Estimated by a model fitted to DFT

With surrogate r2SCAN+rVV10, we obtain for tetragonal ZrS(001)/trigonal BaSb2O6(10-11) (remark: this method failed a lab check: work of separation) a work of separation of 1.5 J/m².

Calculations on A15 Nb3Te(110)/B2 ErMg(110) with surrogate r2SCAN+rVV10 yield a work of separation of 3.1 J/m².

With surrogate r2SCAN+rVV10, we obtain for TiSi(110) with an Al3Sc(111) overlayer (remark: this method has passed no lab check, and failed one on pairs that react) a work of separation of 2.3 J/m².

With surrogate r2SCAN+rVV10, we obtain for fcc Rh(110)/cubic LaZn(110) a work of separation of 4.2 J/m².

With surrogate r2SCAN+rVV10, we obtain for I41md NbAs(101) on P-3m1 Ta2C(10-10) a work of separation of 4.5 J/m².

With surrogate r2SCAN+rVV10, we obtain for cubic YPt3(100)/cubic SrTiO3(100) (remark: this method failed a lab check: work of separation) a work of separation of 2.8 J/m².

With surrogate r2SCAN+rVV10, we obtain for hexagonal Hf(0001)/monoclinic Pt3Si(11-1) a work of separation of 5.4 J/m².

Calculations on OsB2(110) with a Ce(111) overlayer with surrogate r2SCAN+rVV10 (remark: this method has passed no lab check, and failed one on pairs that react) yield a work of separation of 3.7 J/m².

With surrogate r2SCAN+rVV10, we obtain for P63/mmc Mg(0001) on Fm-3m NbN(100) a work of separation of 1.4 J/m².

With surrogate r2SCAN+rVV10, we obtain for C40 TaGe2(0001)/tetragonal AuI(001) (remark: this method failed a lab check: work of separation) a work of separation of 0.7 J/m².

Calculations on Fm-3m BaSe(100) on P42/mnm MgTa2O6(100) with surrogate r2SCAN+rVV10 yield a work of separation of 0.7 J/m².

With surrogate r2SCAN+rVV10, we obtain for L21 Co2MnAl(111)/tetragonal YB4(100) a work of separation of 3.9 J/m².